Learned estimates of DFT results for materials that may not exist (not first-principles results).

We ran ML-r2SCAN+rVV10 on Ba4Ag6Sn3Sb2P3 (space group Amm2) and found that its permittivity at 633 nm (ε2) is 12.9.

When the manganese tungsten fluoride Mn$_{2}$WF$_{8}$ (space group P$\bar{1}$) is calculated with ML-r2SCAN+U, the zero point energy is 48.2 meV/atom.